Surrogate-model predictions

According to estimated r2SCAN+rVV10, tetragonal Pr2O2Te (101) on top of orthorhombic GeSe (100) has an ideal work of separation (W_sep) of 0.5 J/m2.
According to estimated r2SCAN+rVV10, orthorhombic Pd2B (101) on top of hexagonal MoC (10-10) has an ideal work of separation (W_sep) of 3.4 J/m2.